These calculated values have been blurred a little, so none is exact

## wurtzite GaN [P63mc], first-neighbour pair formed by the Mg_Ga substitutional defect and substitutional Sc on the Ga site
approximate HSE06 results
binding energy (positive if they attract) (Fermi level at mid-gap): -0.23 eV

## alpha-Al2O3, Y_Al-Zr_Al complex
approximate HSE06 results
reaction energy gain for Y_Al(0) + Zr_Al(-1) → Y_Al–Zr_Al(-1): 0.97 eV

## wurtzite AlN, Mg on Al's site next to O on N's site
approximate HSE06 results
binding energy of the pair in charge state 0: 1.43 eV

## o-HfO2 [Pca21], tantalum replacing a hafnium atom beside a scandium atom occupying a hafnium site
approximate HSE06 results
remark: some electrons of Sc_Hf–Ta_Hf(-6) may be the host's own; Sc_Hf–Ta_Hf(-6) may not be converged; some electrons of Ta_Hf(-5) may be the host's own; Ta_Hf(-5) may not be converged
binding energy of the complex formed via Sc_Hf(-1) + Ta_Hf(-5) → Sc_Hf–Ta_Hf(-6): -0.65 eV

## Hf0.5Zr0.5O2 in hafnia's polar orthorhombic form, with Hf and Zr in alternate (001) planes, single Sc atom replacing Hf paired with one Ti atom in place of a host Hf atom at nearest-neighbour distance
approximate HSE06 results
complex binding energy, Sc_Hf(0) + Ti_Hf(0) → Sc_Hf–Ti_Hf(0): 0 eV

## periclase (MgO), one Li atom in place of a host Mg atom as a nearest neighbour of a single Ti atom replacing Mg
approximate HSE06 results
binding energy (positive if they attract) (Li_Mg(-1) + Ti_Mg(+1) → Li_Mg–Ti_Mg(0)): 0.83 eV

## antiferrodistortive SrTiO3, complex of the Na-on-Sr substitution and the Al_Ti substitutional defect at nearest-neighbour separation
approximate HSE06 results
remark: sensitive to the host's soft mode; the perfect host can distort, which the reference lacks
complex binding energy for total charge -2: -0.23 eV

## molybdenite (MoS2) [P63/mmc], nearest-neighbor pair of a V_Mo vacancy and P at a S site
approximate HSE06 results
remark: P_S–v_Mo(-1) can rearrange into a lower defect; P_S–v_Mo can rearrange into a lower defect
binding energy (attraction positive) for P_S(-1) + v_Mo(0) → P_S–v_Mo(-1): 1.43 eV

## Ge-I, substitutional In on the Ge sublattice paired with S substituting for Ge
approximate HSE06 results
binding energy, neutral complex from neutral partners: 1.64 eV

## diamond cubic Si [Fd-3m], Al_Si-Al_Si complex
approximate HSE06 results
energy released by the reaction Al_Si(-1) + Al_Si(-1) → Al_Si–Al_Si(-2): -0.91 eV

## rutile GeO2, nearest-neighbor pair of substitutional antimony on the germanium sublattice and fluorine substituting for oxygen
approximate HSE06 results
binding energy (positive if they attract) (Fermi level at the valence band's top): -0.65 eV

## β-Ga2O3, 1NN complex of the Ti_Ga substitutional defect with one Cl atom in place of a host O atom
approximate HSE06 results
binding energy (positive if they attract) (between neutral defects): -0.08 eV